Estimated by a model fitted to DFT

With ML-r2SCAN+rVV10, we obtain for Fd-3m LiGa(100) on P-3m1 Sb2Te(0001) a work of separation of 0.87 J/m².

With ML-r2SCAN+rVV10, we obtain for P213 RhSi(110) on P63/mmc Ti(0001) a work of separation of 4.23 J/m².

Calculations on LiH(100) on a Rb$_2$S(111) substrate with ML-r2SCAN+rVV10 yield a work of separation of 0.22 J/m².

With ML-r2SCAN+rVV10, we obtain for Ru(0001) on a TiSi(110) substrate a work of separation of 4.23 J/m².

With ML-r2SCAN+rVV10, we obtain for SrRuO$_3$(100) on a Bi$_2$Al$_4$O$_9$(100) substrate (remark: this method failed a lab check: work of separation) a work of separation of 1.97 J/m².

Calculations on MoB$_2$(10$\bar{1}$4) on a BiTi$_8$O$_7$(010) substrate with ML-r2SCAN+rVV10 yield a work of separation of 2.77 J/m².

Calculations on Pm-3m FeNi3(110) on P42/mnm GeO2(110) with ML-r2SCAN+rVV10 (remark: this method failed a lab check: work of separation) yield a work of separation of 1.53 J/m².

Calculations on CoAl(110) on a NiMnSb(111) substrate with ML-r2SCAN+rVV10 yield a work of separation of 3.41 J/m².

With ML-r2SCAN+rVV10, we obtain for CdGeAs$_2$(110) on a LaVO$_4$(010) substrate a work of separation of 0.66 J/m².

With ML-r2SCAN+rVV10, we obtain for Hf$_3$Al$_3$C$_5$(0001) on a LaAsTe(001) substrate (remark: this method failed a lab check: work of separation) a work of separation of 1.54 J/m².

With ML-r2SCAN+rVV10, we obtain for NiAl(110) on Zr-ended ZrB2(0001) (aluminium diboride structure) (remark: this method has passed no lab check, and failed one on pairs that react) a work of separation of 4.08 J/m².

With ML-r2SCAN+rVV10, we obtain for NiGe(001) on a FePd(001) substrate a work of separation of 3.45 J/m².

With ML-r2SCAN+rVV10, we obtain for Ba$_3$P$_4$(010) on a PtS(110) substrate a work of separation of 1.64 J/m².

With ML-r2SCAN+rVV10, we obtain for I4/mcm W5Si3(100) on P63/mmc Tc(10-11) a work of separation of 4.34 J/m².

With ML-r2SCAN+rVV10, we obtain for ScPt(110) on a K$_2$PdCl$_6$(111) substrate (remark: this method failed a lab check: work of separation) a work of separation of 1.82 J/m².

Calculations on P63mc GaN(11-20) on I4/mcm AgAuF4(100) with ML-r2SCAN+rVV10 yield a work of separation of 1.84 J/m².